crystal, theory, Gibbs free energy of grain boundary segregation [eV]
Be impurity in Mo at T = 600 K, ML-DFT-r2SCAN, -1.36
Nb in W at 400 K, ML-DFT-r2SCAN, -0.39
Co impurity in Ti at T = 800 K, ML-DFT-r2SCAN, -0.66
Y in Cu at 400 K, ML-DFT-r2SCAN, -1.47
B impurity in Mo at T = 450 K, ML-DFT-r2SCAN, -2.97
In impurity in Ir at T = 600 K, ML-DFT-r2SCAN, -0.80
I in Rh at 900 K, ML-DFT-r2SCAN, -1.27
Na in Ag at 600 K, ML-DFT-r2SCAN, -0.25